# Properties predicted by machine learning for real and hypothetical materials

With ML-r²SCAN+rVV10, we obtain for Ca2GaSb13 [Fm-3m] a bulk elastic modulus of 48.4 GPa. Calculations on V5Cu3 [P63/mcm] with ML-DFT (LDA) yield a bulk elastic modulus of 198 GPa. With ML-DFT-r2SCAN, we obtain for Ti2Ag2Al [I4/mmm] a bulk elastic modulus of 114 GPa. With ML-DFT-r2SCAN, we obtain for Li5NAt2 [Immm] a bulk elastic modulus of 23.2 GPa.